Estimated by a model fitted to DFT

{"formula": "I4/mcm Hf2Si(101) on P63/mmc Ta2GaC(0001)", "xc": "ML-estimated r²SCAN+rVV10", "work of separation per unit area [J m⁻²]": 4.1}
{"formula": "MgO(100)/KMgF₃(100)", "xc": "ML-estimated r²SCAN+rVV10", "work of separation per unit area [J m⁻²]": 0.6}
{"formula": "CuSe₂(001)/YOF(011̄2)", "xc": "ML-estimated r²SCAN+rVV10", "remark": "this method failed a lab check: work of separation", "work of separation per unit area [J m⁻²]": 0.5}
{"formula": "VB(010)/VNi₃(112)", "xc": "ML-estimated r²SCAN+rVV10", "work of separation per unit area [J m⁻²]": 5.9}
{"formula": "Ca-terminated CaSnO₃(010) (orthorhombic perovskite type) with a Hf(0001) overlayer", "xc": "ML-estimated r²SCAN+rVV10", "remark": "this method failed a lab check: a work of adhesion's change between two substrates", "interface separation energy [J m⁻²]": 2}
{"formula": "Sr₄As₂O(001)/BAs(100)", "xc": "ML-estimated r²SCAN+rVV10", "work of separation per unit area [J m⁻²]": 1.4}
{"formula": "NdTe(100)/YbIn(110)", "xc": "ML-estimated r²SCAN+rVV10", "work of separation per unit area [J m⁻²]": 1.1}
{"formula": "P213 RuSi(100) on P3121 BiPO4(10-10)", "xc": "ML-estimated r²SCAN+rVV10", "work of separation per unit area [J m⁻²]": 1.2}
{"formula": "TiSb₂(110)/RhSi(100)", "xc": "ML-estimated r²SCAN+rVV10", "work of separation per unit area [J m⁻²]": 2}
{"formula": "C2/m CuNbO3(110) on I4/mmm Ca4Sb2O(001)", "xc": "ML-estimated r²SCAN+rVV10", "work of separation per unit area [J m⁻²]": 1}
{"formula": "W₂C(101) (ζ-Fe2N type) with a Co(0001) overlayer", "xc": "ML-estimated r²SCAN+rVV10", "remark": "this method has passed no lab check, and failed one on pairs that react", "interface separation energy [J m⁻²]": 4.5}
{"formula": "SrAg₅(0001)/BaAg₅(0001)", "xc": "ML-estimated r²SCAN+rVV10", "work of separation per unit area [J m⁻²]": 2.1}
{"formula": "MgCN₂(011̄2)/BAs(100)", "xc": "ML-estimated r²SCAN+rVV10", "work of separation per unit area [J m⁻²]": 0.3}
{"formula": "Bi(0001)/KCuO₂(010)", "xc": "ML-estimated r²SCAN+rVV10", "remark": "this method failed a lab check: work of separation", "work of separation per unit area [J m⁻²]": 0.2}
{"formula": "Pm-3m BaMoO3(111) on R-3m Sb(0001)", "xc": "ML-estimated r²SCAN+rVV10", "work of separation per unit area [J m⁻²]": 1.3}
{"formula": "BaPdS₂(110)/ZnSiAs₂(101)", "xc": "ML-estimated r²SCAN+rVV10", "work of separation per unit area [J m⁻²]": 0.5}
{"formula": "I4/mcm TiSb2(112) on Pmmn RuB2(001)", "xc": "ML-estimated r²SCAN+rVV10", "work of separation per unit area [J m⁻²]": 3}
{"formula": "hexagonal Co(0001)/AuSn(0001)", "xc": "ML-estimated r²SCAN+rVV10", "work of separation per unit area [J m⁻²]": 2.5}
{"formula": "YP(100)/Rb₂Se₃(010)", "xc": "ML-estimated r²SCAN+rVV10", "remark": "this method failed a lab check: work of separation", "work of separation per unit area [J m⁻²]": 0.5}
{"formula": "LaCuOS(001)/rhombohedral CuAlO₂(011̄2)", "xc": "ML-estimated r²SCAN+rVV10", "work of separation per unit area [J m⁻²]": 0.9}
{"formula": "Cu₃Sn(100)/ZrGe(010)", "xc": "ML-estimated r²SCAN+rVV10", "work of separation per unit area [J m⁻²]": 2.3}
{"formula": "NdTe(100)/YMg(111)", "xc": "ML-estimated r²SCAN+rVV10", "work of separation per unit area [J m⁻²]": 1.3}
{"formula": "Mo₃Ga(110)/TaN(112̄0) [P6̄m2]", "xc": "ML-estimated r²SCAN+rVV10", "work of separation per unit area [J m⁻²]": 4.7}
{"formula": "Sn(110)/Rh₂S₃(001)", "xc": "ML-estimated r²SCAN+rVV10", "remark": "this method failed a lab check: work of separation", "work of separation per unit area [J m⁻²]": 1.7}